Machine-learning estimates for materials that may not exist (not first-principles results):

Calculations on Cs2CaPu3O12 [P2_1/m] with ML-r2SCAN+U (remark: without LO-TO splitting) yield a top zone-centre optical mode of 824 cm-1.

Calculations on LiSrN [P4_2/mmc] with ML-r2SCAN+rVV10 (remark: without LO-TO splitting) yield a top zone-centre optical mode of 612 cm-1.

Calculations on La2ScInO6 [P2_1/c] with ML-DFT-r2SCAN (remark: without LO-TO splitting) yield a top zone-centre optical mode of 645 cm-1.

Calculations on SrCaMgN2 [P-6m2] with ML-DFT-r2SCAN (remark: without LO-TO splitting) yield a top zone-centre optical mode of 534 cm-1.

Calculations on CH5ClNO3PZn [P2_1/c] with ML-r2SCAN0 (remark: without LO-TO splitting) yield a top zone-centre optical mode of 3556 cm-1.

Calculations on BaSrTeO [R3m] with ML-r2SCAN+rVV10 (remark: without LO-TO splitting) yield a top zone-centre optical mode of 329 cm-1.

Calculations on N3Zn [Pm-3n] with ML-DFT-r2SCAN (remark: without LO-TO splitting) yield a top zone-centre optical mode of 2205 cm-1.

Calculations on RaCaF4 [Cmc21] with ML-DFT-r2SCAN (remark: without LO-TO splitting) yield a top zone-centre optical mode of 438 cm-1.